{"formula": "BaTlO3", "sg": "P63/mmc", "xc": "ML-r2SCAN+U", "elastic modulus c12 [GPa]": 78}
{"formula": "monoclinic NaLiMn3GaO6", "sg": "C2", "xc": "ML-r2SCAN", "cohesive energy per atom [eV atom⁻¹]": 4.73}
{"formula": "hexagonal ordered Ba0.6Ca0.4RhAu", "sg": "P63/mmc", "xc": "ML-r2SCAN", "interband ε2 at 3 eV": 10.7}
{"formula": "Rb2KInH6", "sg": "Fm-3m", "xc": "ML-r2SCAN shifted to the HSE06 gap", "n at 589 nm": 1.82}
{"formula": "trigonal ordered Ge0.25Si0.75O2", "sg": "P3221", "case": "Cu_i center", "xc": "ML-r2SCAN, against HSE06's band edges", "ionization energy of the deepest defect level, measured from the nearer band edge [eV]": 1.99}
{"formula": "itsiite (Ba2CaSi4B2O14)", "xc": "ML-r2SCAN", "estimated V(∂Eg^dir/∂V) [eV]": -5.03}
{"formula": "orthorhombic SrZnRhF7", "sg": "Fdd2", "xc": "ML-r2SCAN", "ρ_calc [g/cm^3]": 4.76}
{"formula": "LaGeSeO6", "sg": "P312", "xc": "ML-r2SCAN", "elastic modulus c33 [GPa]": 178}